Rough figures, taken from calculations and perturbed at random

{"formula": "alpha-Al2O3", "sg": "R-3c", "case": "La_Al substitutional defect adjacent to the Cu_i defect", "xc": "approximate HSE06", "remark": "La_Al–Cu_i(+4) may not be converged", "+4/+3 transition level relative to the CBM (downward) [eV]": 7.97}